| Compound | Functional | Remark | Work of separation [J/m²] |
|---|---|---|---|
| Au(001) on Pd₂Si(0001) (Fe2P structure) | ML-r2SCAN+rVV10 | this method failed a lab check | 2.57 |
| Ru(0001) on OsB₂(210) (ruthenium diboride structure) | ML-r2SCAN+rVV10 | this method failed a lab check | 4.19 |
| Rh(001) on ZrO₂(111) (baddeleyite structure) | ML-r2SCAN+rVV10 | this method failed a lab check | 1.62 |
| Y(0001) on Ru-ended RuSi(111) (caesium chloride structure) | ML-r2SCAN+rVV10 | this method failed a lab check | 3.64 |
| Rh(111) on TiSi-terminated Ti₅Si₃(0001) (Mn5Si3 structure) | ML-r2SCAN+rVV10 | this method failed a lab check | 5.13 |
| W(110) on TiC(001) (rock salt structure) | ML-r2SCAN+rVV10 | this method failed a lab check | 4.13 |
| Ca(111) on LiTaO₃(101̄0) (lithium niobate structure) | ML-r2SCAN+rVV10 | this method failed a lab check | 1.58 |
| Pt₃Sn(111) on Sr-terminated SrSnO₃(010) (orthorhombic perovskite structure) | ML-r2SCAN+rVV10 | this method failed a lab check | 1.01 |
| Cu(111) on VN(001) (rock salt structure) | ML-r2SCAN+rVV10 | this method failed a lab check | 1.82 |
| Cu(111) on Si-terminated La₂SiO₅(010) (X1 oxyorthosilicate structure) | ML-r2SCAN+rVV10 | this method failed a lab check | 0.82 |
| TiN(001) on Ca-terminated CaZrO₃(010) (orthorhombic perovskite structure) | ML-r2SCAN+rVV10 | this method failed a lab check | 1.12 |
| Ce(001) on BeO(112̄0) (wurtzite structure) | ML-r2SCAN+rVV10 | this method failed a lab check | 0.92 |